Approximate values: calculated results with some random noise added.

For S migration by the vacancy mechanism in Ga2O3 (C2/m, β-phase, on O's site, paired with a vacancy of O, charge +2), the approximate r2SCAN 3D migration energy E$_{m}$ (upper bound) is about 3.13 eV.
The 3D migration energy E$_{m}$ (upper bound) for $\mathrm{La_{i}}$ migration in ordered ferroelectric HZO (triply positive) (remark: r2SCAN's barrier changed by -0.43 eV from the smaller supercell to the larger, so it may not be converged in the cell's size; In r2SCAN a form with the displaced host atom further from the guest, or the host further rearranged, lies up to 0.4 eV below the lowest compact form; The r2SCAN search in 96 sites also met a path whose top is at only about 2.9 eV; The lowest form's or the saddle's largest moves, in the smaller cell and then in HSE06, add up to over 0.8 Å, so HSE06's value is less sure), according to approximate r2SCAN, is 3.96 eV.
At the approximate r2SCAN level, the 3D migration energy E$_{m}$ (upper bound) for diffusion of nitrogen-site sulfur via nitrogen vacancies in wurtzite gallium nitride (doubly positive) (remark: The guest and the vacancy have formal charges of one sign, so they may repel, and be kept together only by the definition) is 4.85 eV.
The table lists the approximate r2SCAN 3D migration energy E$_{m}$ (upper bound) for Zr migration by the interstitial mechanism in GaN (P63mc, wurtzite, charge +4) (remark: In r2SCAN a form with the displaced host atom further from the guest, or the host further rearranged, lies up to 0.2 eV below the lowest compact form) as 2.34 eV.
According to approximate r2SCAN, the 3D migration energy E$_{m}$ (upper bound) for Cl migration by the interstitial mechanism in InGaAs2 (P-4m2, ordered zinc-blende, charge -1) (remark: The lowest form's or the saddle's largest moves, in the smaller cell and then in HSE06, add up to over 0.8 Å, so HSE06's value is less sure) equals about 1.3 eV.
The entry for Ca migration by the vacancy mechanism in AlN (P63mc, wurtzite, on Al's site, paired with a vacancy of Al, charge -4) (remark: The guest and the vacancy have formal charges of one sign, so they may repel, and be kept together only by the definition) records the approximate r2SCAN 3D migration energy E$_{m}$ (upper bound) as 2.92 eV.
The approximate r2SCAN functional places the 3D migration energy E$_{m}$ (upper bound) for $\mathrm{Cu_{i}}$ migration in garnet YAG (doubly positive, unpaired electrons: 1) at 0.80 eV.
With exchange and correlation described by approximate r2SCAN, the 3D migration energy E$_{m}$ (upper bound) for Co migration by the interstitial mechanism in TiO2 (P42/mnm, rutile, charge +3) (remark: 1 of the search's elastic bands or relaxations gave no result, which could hide a lower path; The test that the top is a first-order saddle didn't settle; At the highest saddle the closed shell isn't the lowest electronic state; If the spin changes on the way, to 2 unpaired electrons, the barrier in r2SCAN could be as low as 1.09 eV; If the spin changes on the way, to 2 unpaired electrons, the barrier in HSE06 could be as low as 0.88 eV; If the spin changes on the way, to 4 unpaired electrons, the barrier in r2SCAN in the smaller cell could be as low as 1.37 eV) is 2.5 eV.
If approximate r2SCAN is used for $\mathrm{Ar_{i}}$ migration in ordered zinc-blende InGaAs$_{2}$ (net charge 0) (remark: In r2SCAN, at the highest saddle, a mostly filled level lies 0.19 eV above the host's conduction edge, so with that method's gap the defect may not hold this charge there), the resulting 3D migration energy E$_{m}$ (upper bound) is about 1.07 eV.
Property: 3D migration energy E$_{m}$ (upper bound); system: $\mathrm{Pt_{i}}$ migration in wurtzite gallium nitride (net charge 0); approximate r2SCAN value: 1.55 eV.
The approximate r2SCAN result for the 3D migration energy E$_{m}$ (upper bound) of $\mathrm{Fe_{i}}$ migration in α-quartz germanium dioxide (doubly positive, unpaired electrons: 4) is 1.07 eV.
